compound  space group  case  theory  remark  result
junction between In0.3125Al0.3125Ga0.375P and GaSb0.5P0.5, strained to InP (110)  -  -  ML-HSE06+SOC  this method failed a lab check  ΔEc (GaP0.5Sb0.5 relative to In0.3125Al0.3125Ga0.375P) 0.1 eV
MgS  Fm-3m  S vacancy  ML-r2SCAN with HSE06 band edges  further charges may be stable  E(+/0) - E_VBM 2.6 eV
Y5Sn3 contact on 6H-SiC(0001)  -  -  ML-r2SCAN  -  specific interfacial energy 1.6 J m⁻²
Ag2PbPuBr8  P-1, no. 2  (001) face, from the bulk band edges  ML-r2SCAN+rVV10  -  VBM depth below vacuum 6.4 eV